Within ML-r2SCAN, Zn16Cu3SiRh20 [Pbcm] is found to have a plasma frequency of 5.11 eV.
amorphous tantalum silicon aluminum oxynitride (Ta0.63Si0.31Al0.06O1.365N0.613) was studied in ML-r2SCAN (remark: a learned potential made the glass), where its predicted gap with tail states equals 2.52 eV.
Within ML-HSE06, interstitial hydrogen (H_i) in ordered InAs0.5P0.5 [R3m] (remark: further charges may be stable) is found to have a transition level above valence band (+1/0) of 0.84 eV.
trigonal BiPO4 (0001) covered by cubic CoSi (110) was studied in ML-r2SCAN+rVV10 with HSE06 band edges (remark: this method failed a lab check), where its electron barrier equals 2.00 eV.
Within ML-r2SCAN+rVV10 with HSE06 band edges, cubic BaZrO3 (100) on cubic AlAs (100) is found to have a valence offset (film less substrate) of -2.65 eV.
Si2Pt8B [Immm] was studied in ML-r2SCAN, where its formation energy equals -0.46 eV/atom.
Within ML-r2SCAN, Er2Pd2In [P4/mbm] is found to have a plasma frequency of 4.02 eV.
a-Zr0.63Si0.21Ti0.09Al0.07O1.96 was studied in ML-r2SCAN+rVV10 (remark: a learned potential made the glass), where its density equals 4.54 g/cm³.